This document contains no calculations or measurements, only machine-learned estimates of what each named method would give. Some random noise has been added.

Our ML-predicted HSE06 estimate of the E_bind (> 0 is attractive) for neutral pair from neutral constituents for Ag_Si-Mg_Ge in zinc-blende Si0.5Ge0.5 (compositionally ordered alloy) is about 0.95 eV.
The ML-predicted HSE06 functional places the complex binding energy (positive = bound) for neutral pair from neutral constituents for a vacancy–Mo defect pair (V_C–Moᵢ) in zinc-blende SiC at 5.02 eV.
Our ML-predicted HSE06 estimate of the binding energy Eb (> 0 is attractive) for neutral pair from neutral constituents for S-site Se neighboring an interstitial Zn atom in tungstenite (WS2) (P6_3/mmc) is 0.5 eV.
We consider the interface between Os(0001) and Pt-terminated PtCoO₂(0001) containing P at a coverage of 1/4 ML (remark: not checked against measurements), for which the ML-predicted r2SCAN relaxed work of separation (cost per unit area of detaching the film, with the impurity on the more favourable face) is about 3.6 J m⁻².
In ML-predicted HSE06, the complex binding energy (sum of the two neutral formation energies minus that of the neutral pair) associated with monolayer MoSe₂ with a single Ag atom replacing Mo sitting right next to O substituting for Se is 0.0 eV.
For the relaxed work of separation for an interface holding a sheet density of 1.2e15 O atoms per cm² between Rh(001) and quartz-structured SiO₂(0001) (remark: not checked against measurements), the ML-predicted r2SCAN value is 0.0 J m⁻².
Turning to Be on Si's site next to interstitial F in zinc-blende SiGe (F-43m, an ordered alloy), the ML-predicted HSE06 E_bind (neutral pair from neutral constituents, isolated defects minus complex) amounts to 1.6 eV.
Q: What is the ML-predicted HSE06 E_b for neutral pair from neutral constituents (isolated defects minus complex) for Fe at an interstitial site complexed with N at the O position (Fe(i)–N(O)) in cuprite (Cu2O)? A: 2.1 eV.
When Ta$_\text{i}$–P$_\text{Ge}$ in zinc-blende SiGe (ordered arrangement of the alloy atoms) is treated with ML-predicted HSE06, the binding energy of the complex (neutral defects, positive means attraction) is 0.72 eV.
Q: What is the ML-predicted r2SCAN interfacial segregation energy for Sn on the Si sublattice at the interface of Ru (hcp) on SiGe(110) (remark: an idealized interface)? A: -0.29 eV.
Turning to the F_i defect bound to a dopant-vacancy complex of composition InV in diamond-cubic germanium (No. 227), the ML-predicted HSE06 incremental binding energy (separate cluster and interstitial minus the combined complex, all neutral) amounts to 1.3 eV.
Density functional theory with ML-predicted r2SCAN puts the best-site segregation energy (interface minus semiconductor interior) for an extra C atom between lattice sites at the Si(100) face beneath a layer of BaGe (relaxed from COD 2311050) (remark: an idealized interface) at about -1.5 eV.
Entry for the (Alᵢ + Nᵢ) complex in zinc-blende Si₀.₅Ge₀.₅ (an ordered alloy): ML-predicted HSE06 complex binding energy for neutral defects (isolated defects minus complex) = 2.73 eV.
For the binding energy (positive if they attract) (between neutral defects) of a vacancy of O next to B on Hf's site in HfSiO4 (I41/amd), ML-predicted HSE06 yields 4.91 eV.
